Estimates only: a machine-learned model predicted what each named method would give, and no value below is a calculation or measurement. Some random noise has been added.

For the relaxed adhesion energy (work per area to split the interface, minimized over which surface keeps the impurity) for Cr(110)/YAlO$_3$(001) with 11.5 Cr atoms per square nanometre between film and substrate (remark: this method failed a lab check: a work of adhesion's change between two substrates), the ML-estimated r2SCAN+rVV10 value is about 1.86 J/m^2.
With the ML-estimated hybrid DFT (HSE06) functional, the E$_{bind}$ (> 0 is attractive) for neutral defects for a H–Br defect pair (H$_{\mathrm{i}}$–Br$_{\mathrm{Si}}$) in diamond cubic elemental silicon works out to 2.1 eV.
The minimum segregation energy (interface minus semiconductor interior, at the most favourable site) obtained with ML-estimated DFT (r2SCAN) for substitutional Zn at an interface site in the NbO/Si(111) stack (remark: an idealized interface) is -2.2 eV.
The ML-estimated hybrid DFT (HSE06) value of the binding energy (positive if they attract) (between neutral defects) for Re$_{\mathrm{Ge}}$–Pd$_{\mathrm{i}}$ in α-germanium is 1.2 eV.
ML-estimated DFT (r2SCAN) relaxed separation work (lower of the values for leaving the impurity on the film or on the substrate) for the Sn(100)/PtSi(210) interface after the addition of N at 12.0 atoms per nm² (remark: not checked against measurements): 1.1 J/m^2.
Result for a monovacancy with three Al and one In substituted in its first shell in diamond-cubic Ge (Fd-3m, #227) (remark: all defects neutral), ML-estimated hybrid DFT (HSE06) level, total cluster binding energy: about 2.6 eV.
The ML-estimated r2SCAN+rVV10 number for the relaxed work of separation (cost per unit area of detaching the film, with the impurity on the more favourable face) of Pb(001)/NiSi(011) with 9.1e14 atoms/cm² of N between film and substrate (remark: this method has passed no lab check, and failed one on pairs that react) is about 1.0 J/m^2.
The ML-estimated r2SCAN+rVV10 work of separation (relaxed, with the impurity staying on whichever surface gives the lower energy) for Y(0001) in contact with Ta$_2$C(01$\bar{1}$1) across an interface containing 1.3e15 atoms/cm² of S (remark: this method has passed no lab check, and failed one on pairs that react) is 1.8 J/m^2.
Note that the ML-estimated DFT (r2SCAN) segregation energy (negative when the best interface site is more stable than a site inside the semiconductor) for one Mo atom in an interstitial position at the interface of Al$_2$O$_3$ on Si(001) (remark: an idealized interface; a learned potential made the glass) is 0.4 eV.
The table lists the ML-estimated hybrid DFT (HSE06) association energy (neutral defects, positive means attraction) for scandium at the gallium position complexed with chlorine at the oxygen position in monoclinic Ga2O3 as 0.5 eV.
With the ML-estimated hybrid DFT (HSE06) functional, the pair binding energy for P substituting for Se paired with substitutional Si on the W site at nearest-neighbour distance in monolayer WSe$_2$ (remark: all defects neutral) works out to 0.4 eV.
Note on gallium-site barium complexed with an antimony monovacancy in GaSb-I: binding energy E_b for neutral defects (positive = bound) with ML-estimated hybrid DFT (HSE06) is 2.4 eV.
The ML-estimated hybrid DFT (HSE06) prediction for the association energy (energy cost of separating the pair) for neutral defects of a pair made of a Li interstitial defect and a substitutional Sb impurity at the F site in CaF$_2$ (Fm$\bar{3}$m) is 3.7 eV.
The relaxed separation energy per unit area that ML-estimated DFT (r2SCAN) assigns to Pd(111) on RuO$_2$(110) with 7.7 atoms/nm² of Zr where the two meet (remark: not checked against measurements) is about 2.42 J/m^2.
In ML-estimated hybrid DFT (HSE06), the interstitial-to-cluster binding energy associated with Ge (germanium) containing one S atom in an interstitial position attached to a vacancy decorated with three Si on adjacent substitutional sites (remark: all defects neutral) is 3.5 eV.
For the pair binding energy for neutral defects (energy released on pairing) for the Hf-Cr pair (Hf_i–Cr_i) in cubic scandium oxide, the ML-estimated hybrid DFT (HSE06) value is about 0.2 eV.
The ML-estimated hybrid DFT (HSE06) number for the binding energy (positive if they attract) (between neutral defects) of a pair made of a platinum substitutional on gallium and a scandium substitutional on gallium in gallium arsenide is 0.55 eV.
